Properties predicted by machine learning for real and hypothetical materials:

an ML model of a dielectric-dependent hybrid with spin–orbit coupling predicts that a β-Al1.25In0.25Ga0.5O3/β-(AlxGa1−x)2O3 (x = 0.25) heterostructure grown on β-Al0.75In0.5Ga0.75O3(−201) (remark: this method failed a lab check) has an Ec(β-Al0.5Ga1.5O3) - Ec(β-Al1.25In0.25Ga0.5O3) of -0.46 eV.
an ML model of a dielectric-dependent hybrid with spin–orbit coupling predicts that β-Al0.5In0.25Ga1.25O3/β-Al1.5In0.5O3 on β-Al0.5Ga1.5O3(001) (remark: this method failed a lab check) has an Ec(β-Al1.5In0.5O3) - Ec(β-Al0.5In0.25Ga1.25O3) of 0.59 eV.
an ML model of a dielectric-dependent hybrid with spin–orbit coupling gives a β-Al0.25In0.25Ga1.5O3/β-AlInxGa1−xO3 (x = 0.25) heterostructure grown on β-AlGaO3(−201) (remark: this method failed a lab check) an Ec(β-AlIn0.25Ga0.75O3) - Ec(β-Al0.25In0.25Ga1.5O3) of 0.54 eV.
an ML model of a dielectric-dependent hybrid with spin–orbit coupling predicts that a SrHfxTi1−xO3 (x = 0.75)/BaTiO3 heterostructure grown on SrHf0.75Ti0.25O3(001) (remark: this method failed a lab check) has an Ec(BaTiO3) - Ec(SrHf0.75Ti0.25O3) of -1.06 eV.
an ML model of a dielectric-dependent hybrid with spin–orbit coupling gives a CaZrxHf1−xO3 (x = 0.25)/PbZrO3 heterostructure grown on PrScO3(001) (remark: this method failed a lab check) an Ec(PbZrO3) - Ec(CaZr0.25Hf0.75O3) of -1.85 eV.
an ML model of a dielectric-dependent hybrid with spin–orbit coupling gives a β-Al0.25In0.25Ga1.5O3/β-AlInxGa1−xO3 (x = 0.25) heterostructure grown on β-Ga2O3(010) (remark: this method failed a lab check) an Ec(β-AlIn0.25Ga0.75O3) - Ec(β-Al0.25In0.25Ga1.5O3) of 0.63 eV.
an ML model of a dielectric-dependent hybrid with spin–orbit coupling predicts that a β-AlInxGa1−xO3 (x = 0.25)/β-Al1.25In0.25Ga0.5O3 heterostructure grown on β-AlIn0.25Ga0.75O3(−201) (remark: this method failed a lab check) has an Ec(β-Al1.25In0.25Ga0.5O3) - Ec(β-AlIn0.25Ga0.75O3) of 0.14 eV.
an ML model of a dielectric-dependent hybrid with spin–orbit coupling gives a BaxPb1−xZrO3 (x = 0.5)/LaxY1−xScO3 (x = 0.5) heterostructure grown on Ba0.5Sr0.5Hf0.75Sn0.25O3(001) (remark: this method failed a lab check) an Ec(La0.5Y0.5ScO3) - Ec(Ba0.5Pb0.5ZrO3) of 1.42 eV.